Neither calculated nor measured, every value below is a machine-learned model's estimate of what the named method would find. Some random noise has been added.

System: Sn on the Ge sublattice at the interface of Ga2O3 on Ge(001) (remark: an idealized interface; a learned potential made the glass); functional: estimated r2SCAN meta-GGA; interfacial dopant segregation energy: -0.2 eV.
The estimated r2SCAN meta-GGA value of the dopant segregation energy (best interface site relative to the semiconductor interior, negative if the interface is preferred) for one Te atom in place of a host Si atom at the interface that Si(111) forms with V3Ge (relaxed from COD 1538974) (remark: an idealized interface) is -1.5 eV.
The value we adopt for the estimated HSE06 hybrid DFT binding energy Eb (neutral pair from neutral constituents, positive = bound) of a Ga-for-La substitution paired with a Br-for-O substitution in A-La2O3 is about 1.0 eV.
[estimated HSE06 hybrid DFT] The binding energy (positive if they attract) (between neutral defects) for the (V_Ga–Be_Ga) defect complex in InGaZnO4 (No. 10, an ordered alloy) is 0.0 eV.
Going by estimated r2SCAN+rVV10, the relaxed work of separation (cost per unit area of detaching the film, with the impurity on the more favourable face) for MoO2(010) coated with Al(111), with 1.25 ML of S at the boundary (remark: this method has passed no lab check, and failed one on pairs that react) should be 1.20 J m⁻².
The table lists the estimated r2SCAN meta-GGA best-site segregation energy (interface minus semiconductor interior) for an interstitial Ti atom at an interface site in the Ti/Si(001) stack (remark: an idealized interface) as about -2.0 eV.
What does estimated HSE06 hybrid DFT give for the neutral-interstitial binding energy of a single Sc interstitial bound to the dopant-decorated vacancy Sb4V in diamond cubic Si (Fd-3m)? 1.7 eV.
The estimated r2SCAN+rVV10 prediction for the work of separation of Ni2Si(210) covered first with F at an areal density of 11.3 nm^-2 and then with Ag(111) (remark: this method has passed no lab check, and failed one on pairs that react) is 0.89 J m⁻².
Evaluating the segregation energy (final minus initial energy as the dopant leaves the semiconductor interior for the best interface site) for interstitial N at the interface of Si(001) with an overlayer of ZrNi2Si2 (remark: an idealized interface) with estimated r2SCAN meta-GGA gives -1.93 eV.
The estimated r2SCAN+rVV10 prediction for the interfacial work of separation of Nb(110)/BaO-terminated BaTiO3(001) with 13.7 atoms of O per square nanometre between film and substrate (remark: this method failed a lab check: a work of adhesion's change between two substrates) is 1.0 J m⁻².
At the estimated r2SCAN meta-GGA level, the interfacial segregation energy (energy at the preferred interface site, taking the semiconductor interior as zero) for the Ti_i defect at the interface of SiGe(001) with an overlayer of Si0.2Ti0.8O2 (remark: an idealized interface; a learned potential made the glass) is -3.67 eV.
For reference, the estimated r2SCAN+rVV10 relaxed separation work (lower of the values for leaving the impurity on the film or on the substrate) for an overlayer of Pt(111) on Ti-terminated Ti2AlC(0001) with 3.5e14 atoms/cm² of B at the buried interface (remark: this method has passed no lab check, and failed one on pairs that react) is 6.0 J m⁻².
What does estimated r2SCAN meta-GGA give for the interfacial segregation energy of the Bi_Si substitutional defect at the interface of Ru on Si(111) (remark: an idealized interface)? -0.72 eV.
The estimated HSE06 hybrid DFT value of the interstitial detachment energy (cost of moving the added interstitial far from the cluster, all species neutral) for the defect in diamond cubic Si made by adding an interstitial Mn atom to a monovacancy with three Ge substituted in its first shell is 3.25 eV.
The estimated HSE06 hybrid DFT prediction for the pair binding energy for neutral defects (positive if bound) of a vacancy of S next to Ba on Mo's site in 2H-MoS2 (P63/mmc) is about 4.3 eV.
Turning to the S-vacancy pair (Sᵢ–V(Zn)) in zinc-blende ZnS (F-43m, No. 216), the estimated HSE06 hybrid DFT binding energy of the complex for neutral pair from neutral constituents (positive means attraction) amounts to 2.9 eV.
The estimated r2SCAN meta-GGA functional places the relaxed work of separation for an overlayer of Al(001) on Mg-terminated KMgF3(001) with C at an areal density of 7.6 nm^-2 at the buried interface (remark: not checked against measurements) at 0.6 J m⁻².
